Surrogate-model predictions (not calculations)

Crystal	Space group	Theory	Shear modulus of elasticity [GPa]
Bi2CS	P-43m, no. 215	ML-DFT-r2SCAN	18.4
CaMg(O2)2	P21/c, no. 14	ML-r²SCAN+rVV10	58
TbGaH2	Cmcm	ML-DFT-r2SCAN	55
Ba2SeF2	P-3m1, no. 164	ML-r²SCAN+rVV10	25.5
Rb2PuBr3Cl3	P-1, no. 2	ML-r²SCAN+rVV10	6.1
LaYHfPt	F-43m	ML-DFT-r2SCAN	24.4
ZrVGe2	Cmmm	ML-DFT-r2SCAN	84
YMgMo	P4/nmm, no. 129	ML-DFT-r2SCAN	37.6